A fitted model's guesses for materials that may not exist.

With ML-DFT-r2SCAN, we obtain for V₃Rh on a SiGe(110) substrate an interface energy of 0.51 J/m^2.
With ML-DFT-r2SCAN, we obtain for Pd2B on 4H-SiC(0001) an interface energy of 1.32 J/m^2.
With ML-DFT-r2SCAN, we obtain for TaSn₂ on a Si(100) substrate, with interfacial Ge an interface energy of 0.98 J/m^2.
Calculations on WN on a SiGe(110) substrate with ML-DFT-r2SCAN yield an interface energy of -1.16 J/m^2.
With ML-DFT-r2SCAN, we obtain for Mo on a H-terminated diamond(111) substrate an interface energy of 2.12 J/m^2.
Calculations on OsB₂ on a ZnO(101̄0) substrate with ML-DFT-r2SCAN yield an interface energy of 1.49 J/m^2.
With ML-DFT-r2SCAN, we obtain for VGe2 on BeTe(110) an interface energy of 1.15 J/m^2.
Calculations on TaNi₂Ga on a diamond(100) substrate with ML-DFT-r2SCAN yield an interface energy of 3.92 J/m^2.